Estimates for ideal, clean interfaces

Pm-3m MgAu(110) on Fm-3m CaF2(110) | ML-predicted r2SCAN+rVV10 (remark: this method failed a lab check: work of separation) | work of separation W_sep: 0.71 J/m2
Sr₂GeSe₄(010) (Ama2)/Sr₃GeO(100) (Pnma) interface | ML-predicted r2SCAN+rVV10 | work of separation W_sep: 1.47 J/m2
P21/m MoTe2(001) on P63/mmc Sr(10-10) | ML-predicted r2SCAN+rVV10 | work of separation W_sep: 1.35 J/m2
Ni₂B(110) (I4/mcm)/RbYS₂(0001) (R-3m) interface | ML-predicted r2SCAN+rVV10 (remark: this method failed a lab check: work of separation) | work of separation W_sep: 0.45 J/m2